Formula, Symmetry, Theory, Poisson ratio (ν)
tantalum nitride Ta8N, "P42/mnm, #136", ML-r2SCAN, 0.343